Calculated results with some random noise added

Crystal & Case & Theory & Remark & Binding energy associated with As_Si(+1) + Cl_C(+3) → As_Si–Cl_C(+4) [eV] \\
\hline
4H-SiC & As_Si-Cl_C pair & approximate HSE06 & As_Si–Cl_C(+4) may not be converged & -2 \\